Estimates for ideal, clean interfaces

estimated r2SCAN+rVV10 gives the MoSi2(101) (molybdenum disilicide type)/Ta(110) interface (remark: this method has passed no lab check, and failed one on pairs that react) a W_sep of 4.37 J/m^2.
estimated r2SCAN+rVV10 predicts that a TaC(100) [Fm-3m]/Re(0001) [P63/mmc] stack has a W_sep of 3.64 J/m^2.